Calculated results with some random noise added

wurtzite GaN, oxygen-for-nitrogen substitution adjacent to a nitrogen interstitial
functional: approximate HSE06 hybrid DFT
remark: O_N–N_i(-2) has rearranged away from the named sites
charge-state transition level (0/2-) referenced to the VBM: 2.72 eV

h-BN, antisite nitrogen on the boron sublattice adjacent to antisite nitrogen on the boron sublattice
functional: approximate HSE06 hybrid DFT
charge-state transition level (2+/+) under the CBM: 4.72 eV

rutile SnO2 (#136), interstitial helium diffusion, neutral
functional: approximate r2SCAN meta-GGA
migration barrier Em in the [0 0 1] direction: 0.37 eV

2H-WSe2, phosphorus-for-selenium substitution adjacent to a selenium monovacancy
functional: approximate HSE06 hybrid DFT
remark: P_Se–v_Se(-2) has its parts in two layers
E_bind ((P_Se-V_Se)^{2-} formed from P_Se^{-} + V_Se^{-}, positive = bound): 0.37 eV

cubic diamond (C), substitutional arsenic dopant adjacent to a substitutional oxygen dopant
functional: approximate HSE06 hybrid DFT
E_bind ((As_C-O_C)^{+} formed from As_C^{+} + O_C^{0}, positive = bound): 1.31 eV

monoclinic ZrO2 (#14), fluorine interstitial adjacent to a fluorine interstitial
functional: approximate HSE06 hybrid DFT
remark: the host may rearrange around F_i–F_i(0)
charge-state transition level (0/2-) referenced to the VBM: 2 eV

zinc-blende InP (#216), interstitial nitrogen diffusion, neutral, unpaired electrons: 1
functional: approximate r2SCAN meta-GGA
remark: In r2SCAN, at the highest saddle, a mostly filled level lies 0.20 eV above the host's conduction edge, so with that method's gap the defect may not hold this charge there
migration barrier for 3D diffusion: 1.31 eV

InGaZnO4 (#10), aluminum-for-gallium substitution adjacent to a silicon-for-gallium substitution, chemically ordered alloy
functional: approximate HSE06 hybrid DFT
E_bind (neutral defects, positive = bound): -0.14 eV

wurtzite ZnO, sulfur-for-oxygen substitution adjacent to a silicon-for-zinc substitution
functional: approximate HSE06 hybrid DFT
E_bind (Fermi level in the middle of the gap, positive = bound): -0.9 eV

diamond cubic Si, substitutional aluminum dopant adjacent to a substitutional platinum dopant
functional: approximate HSE06 hybrid DFT
donor ionization energy (+/0): 0.98 eV

monoclinic HfO2 (P21/c), Sr on Hf's site next to interstitial Li
functional: approximate HSE06 hybrid DFT
remark: the host may rearrange around Sr_Hf–Li_i(+2); a lower state of Sr_Hf–Li_i(+2) may be missing; the host may rearrange around Sr_Hf–Li_i(+1)
charge-state transition level (2+/+) referenced to the VBM: 0.79 eV

alpha-quartz GeO2, nitrogen-for-oxygen substitution adjacent to an oxygen monovacancy
functional: approximate HSE06 hybrid DFT
remark: N_O–v_O(+1) has rearranged away from the named sites; N_O–v_O(0) has rearranged away from the named sites
donor ionization energy (+/0): 1.93 eV

alpha-quartz SiO2 (P3221), Hf on Si's site next to N on O's site
functional: approximate HSE06 hybrid DFT
remark: Hf_Si–N_O(+3) may not be converged
E_bind ((Hf_Si-N_O)^{3+} formed from Hf_Si^{0} + N_O^{+} + 2 h⁺, positive = bound): 1.71 eV

alpha-Ge, substitutional sulfur dopant adjacent to a substitutional silicon dopant
functional: approximate HSE06 hybrid DFT
charge-state transition level (+/0) referenced to the VBM: 0.28 eV

fcc Au (#225), vacancy-assisted diffusion of substitutional titanium on gold sites
functional: approximate r2SCAN meta-GGA
migration barrier for 3D diffusion: 0.89 eV

Pt (Fm-3m), Zr migration by the vacancy mechanism, fcc, on Pt's site, paired with a vacancy of Pt
functional: approximate r2SCAN meta-GGA
migration barrier for 3D diffusion: 0.89 eV

ordered Hf0.5Zr0.5O2 (#7), carbon-for-oxygen substitution adjacent to a gallium-for-hafnium substitution, chemically ordered alloy
functional: approximate HSE06 hybrid DFT
remark: the host may rearrange around C_O–Ga_Hf(+5); C_O–Ga_Hf(+5) may not be converged; the host may rearrange around C_O(+6); C_O(+6) may not be converged; the host may rearrange around Ga_Hf(+1)
E_bind (Fermi level at the host's own trapped hole's level, positive = bound): 1.86 eV

bixbyite In2O3 (Ia-3), Hf on In's site next to a vacancy of O
functional: approximate HSE06 hybrid DFT
E_bind ((Hf_In-V_O)^{+} formed from Hf_In^{+} + V_O^{+} + e⁻, positive = bound): -0.53 eV

beta-Ga2O3 (#12), carbon-for-oxygen substitution adjacent to a germanium-for-gallium substitution
functional: approximate HSE06 hybrid DFT
remark: C_O–Ge_Ga(+5) may not be converged; the host may rearrange around C_O–Ge_Ga(+5)
charge-state transition level (5+/+) under the CBM: 2.34 eV

alpha-Al2O3 (#167), hafnium-for-aluminum substitution
functional: approximate HSE06 hybrid DFT
acceptor ionization energy (0/-): 7.28 eV

hafnon (HfSiO4), titanium-for-hafnium substitution adjacent to a hafnium monovacancy
functional: approximate HSE06 hybrid DFT
remark: Ti_Hf–v_Hf(-4) may not be converged
charge-state transition level (2-/4-) under the CBM: 5.8 eV

B3 AlAs, silicon-for-aluminum substitution adjacent to an aluminum monovacancy
functional: approximate HSE06 hybrid DFT
remark: Si_Al–v_Al can rearrange into a lower defect; v_Al can rearrange into a lower defect
E_bind ((Si_Al-V_Al)^{-} formed from Si_Al^{+} + V_Al^{2-}, positive = bound): 1.06 eV

bixbyite Sc2O3, magnesium-for-scandium substitution adjacent to a hydrogen interstitial
functional: approximate HSE06 hybrid DFT
remark: the host may rearrange around Mg_Sc(+1)
E_bind (Fermi level at the host's own trapped hole's level, positive = bound): -0.5 eV

cubic Y2O3, fluorine-for-oxygen substitution adjacent to a germanium-for-yttrium substitution
functional: approximate HSE06 hybrid DFT
E_bind ((F_O-Ge_Y)^{0} formed from F_O^{+} + Ge_Y^{-}, positive = bound): 0.87 eV

zinc-blende GaAs (F-43m), B on Ga's site next to S on As's site
functional: approximate HSE06 hybrid DFT
E_bind ((B_Ga-S_As)^{+} formed from B_Ga^{0} + S_As^{+}, positive = bound): -0.07 eV

GaP (F-43m), Si migration by the interstitial mechanism, zinc-blende, charge +2
functional: approximate r2SCAN meta-GGA
migration barrier for 3D diffusion: 0.79 eV

MgO (Fm-3m), C migration by the vacancy mechanism, rock-salt, on O's site, paired with a vacancy of O, charge -2
functional: approximate r2SCAN meta-GGA
migration barrier for 3D diffusion: 4.14 eV

wurtzite AlN (P63mc), Li on Al's site next to a vacancy of N
functional: approximate HSE06 hybrid DFT
E_bind ((Li_Al-V_N)^{2-} formed from Li_Al^{2-} + V_N^{0}, positive = bound): 1.04 eV

bcc Ta (#229), vacancy-assisted diffusion of substitutional nickel on tantalum sites
functional: approximate r2SCAN meta-GGA
migration barrier for 3D diffusion: 1.63 eV

3C-SiC (F-43m), vacancy of C next to interstitial H
functional: approximate HSE06 hybrid DFT
remark: the atom fills the vacancy
charge-state transition level (3+/+) referenced to the VBM: 0.43 eV

zinc-blende GaSb (#216), interstitial copper diffusion, +1 charge state
functional: approximate r2SCAN meta-GGA
migration barrier for 3D diffusion: 0.5 eV

rock-salt TiN (#225), interstitial boron diffusion
functional: approximate r2SCAN meta-GGA
migration barrier for 3D diffusion: 1.17 eV